Compound	Space group	Case	Functional	Result
Ni4Pt6S15	Cmmm	(100) surface	ML-RPBE	E_ads of OOH (RPBE) 4.1 eV
La6Fe9Al4Sb	I4/mcm	(001) surface	an ML model of the study of adsorption in HSE06 (starting from r2SCAN's structures)	Ead of Cl using HSE06 -2.6 eV
rhombohedral AmTe2Tl(10-11) surface	R-3m, rhombohedral	-	ML-DFT-r2SCAN	E_ads(O) from r2SCAN 0.5 eV
trigonal Cu2GaGe2(0001) surface	P-3m1, trigonal	-	ML-DFT-r2SCAN	OH adsorption energy (r2SCAN) 0.0 eV
tetragonal CeFeS5Sn2(112) surface	I4/mcm, tetragonal	-	ML-RPBE	nitrogen adsorption energy calculated with the RPBE functional 1.4 eV
monoclinic Ga7IrLi3Zn6(20-1) surface	C2/m, monoclinic	-	ML-RPBE	E_ads of CH3 (RPBE) 0.8 eV
cubic As4Sb2Zn3(310) surface	Fd-3m, cubic	-	ML-RPBE	E_ads of HCOO (RPBE) -0.9 eV
rhombohedral B2Co3Zr(01-12) surface	R-3m, rhombohedral	-	an ML model of the study of adsorption in HSE06 (starting from r2SCAN's structures)	Ead of H using HSE06 -1.1 eV
orthorhombic GaPd3(021) surface	Cmcm, orthorhombic	-	ML-RPBE	carbon adsorption energy calculated with the RPBE functional 2.9 eV
orthorhombic RhSr2Zr2(010) surface	Cmcm, orthorhombic	-	an ML model of the study of adsorption in HSE06 (starting from r2SCAN's structures)	Ead of H using HSE06 -0.7 eV
tetragonal AsSb(110) surface	P4/nmm, tetragonal	-	ML-DFT-r2SCAN	CO adsorption energy (r2SCAN) -0.2 eV
monoclinic C9H10N2O(101) surface	Pm, monoclinic	-	ML-DFT-r2SCAN	CO adsorption energy (r2SCAN) -0.2 eV
monoclinic CaNi2Sr3(010) surface	C2/m, monoclinic	-	ML-DFT-r2SCAN	E_ads(S) from r2SCAN -3.2 eV
hexagonal FeIrMg2(0001) surface	P63/mmc, hexagonal	-	ML-RPBE	hydrogen adsorption energy calculated with the RPBE functional -0.4 eV
Sr2ZnGeP16	P2	(110) surface	an ML model of the study of adsorption in HSE06+D4 (starting from r2SCAN's structures)	adsorption energy ΔE_F calculated with HSE06+D4 -1.0 eV
MgTi2O3	Pnma	(010) surface	ML-RPBE	oxygen adsorption energy calculated with the RPBE functional -1.5 eV